formula & space group & theory & result \\
\hline
film of C15 HfMo$_{2}$(110) on rhombohedral SrNiF$_{6}$(11$\bar{2}$0) & - & ML-r2SCAN+rVV10 & shortest film–substrate distance 2.0 Å \\
UPt$_{7}$Hg$_{2}$ & No. 12 & ML-DFT (r2SCAN) & Fermi velocity v$_{F}$ (rms) 3.0 ×10⁵ m/s \\
F$_{3}$Sr$_{2}$Nb$_{2}$ & No. 12 & ML-DFT (r2SCAN) & interband contribution to ε$_{2}$ at 3 eV 6.3 \\
Cs$_{2}$Pd & No. 194 & ML-r2SCAN shifted to the HSE06 gap + spin-orbit coupling & ideal solar cell efficiency η (thickness L = 0.5 μm, direct absorption) 20 % \\
La$_{4}$Y$_{2}$C$_{3}$O$_{15}$ & No. 164 & ML-r2SCAN shifted to the HSE06 gap & ideal solar cell efficiency η (thickness L = 0.5 μm, direct absorption) 0 % \\
C7H5NO5Cd & Cc & ML-r2SCAN+rVV10 shifted to the HSE06 gap & direct absorption onset at α = 1 μm⁻¹ 4.5 eV \\
Mn4Zn8Co3GeRh16 & P4/mbm & ML-DFT (r2SCAN) & lightness in the CIE L*a*b* color space 80 \\
ScTiGa$_{4}$Zn$_{2}$ & No. 123 & ML-DFT (r2SCAN) & bulk-to-shear modulus ratio 1.6 \\
Rb$_{3}$Ta$_{2}$SbN$_{6}$ & No. 166 & ML-r2SCAN shifted to the HSE06 gap & n$_{⊥c}$ (λ = 589 nm) 2.8 \\
LaZrNiRh & No. 38 & ML-DFT (r2SCAN) & second-order elastic constant C$_{12}$ 86 GPa \\
Zn4In5Ge4N13 & C2 & ML-DFT (r2SCAN) & estimated bandgap volume deformation potential α$_{V}$ -4.2 eV \\
Cs$_{4}$PbO$_{4}$ & No. 14 & ML-DFT (r2SCAN) & energy offset of the second conduction band from the first 0.4 eV \\